Surrogate-model predictions for known or invented materials.

| Crystal | Space group | Case | Method | Remark | Result |
|---|---|---|---|---|---|
| As3SnY2Ge | R3m | - | ML-DFT (r2SCAN) | - | density of states at the Fermi energy 0.263 per eV per atom |
| Na3SbSe3 | P213 | - | ML-r2SCAN+rVV10 | - | vibrational free energy F_vib at T = 1000 K -478 meV/atom |
| MnCaOS | No. 1 | - | ML-DFT (r2SCAN) | - | E(VB) − E(VB−1) in the spin channel of the valence-band maximum 0.059 eV |
| Y2UIr2Pd4Ru2 | I4/mmm | - | ML-DFT (r2SCAN) | - | estimated band gap including spin-orbit coupling 0.00 eV |
| Zn3Au2Pt | No. 15 | - | ML-DFT (r2SCAN) | - | density of states at the Fermi energy 0.259 per eV per atom |
| Bi2ZnO3Cl2 | No. 62 | - | ML-r2SCAN+rVV10 shifted to the HSE06 gap | - | Δn(589 nm) 0.084 |
| Ta2NbAlB2O12 | C2 | - | ML-DFT (r2SCAN) | - | density of states effective mass of holes 3.81 m₀ |
| ordered CdSiAs0.5P1.5 | No. 5 | point defect W_Si | ML-DD-RSH-CAM | further charges may be stable | Ec − ε(0/−) 0.38 eV |
| Tm2Ge2O7 | P41212 | - | ML-DFT (r2SCAN) | - | vibrational free energy F_vib at T = 1000 K -216 meV/atom |
| KBaSbO4 | P2/c | - | ML-r2SCAN shifted to the HSE06 gap | - | estimated E_onset − Eg 0.448 eV |
| CaCoSi3 | I4mm | - | ML-DFT (r2SCAN) | - | reflectance at 633 nm 55.8 % |
| OsMnSeO6 | No. 102 | point defect V_O^0 | ML-DFT (r2SCAN) | - | net moment change per monovacancy (ΔM_vac) 0.023 Bohr magnetons |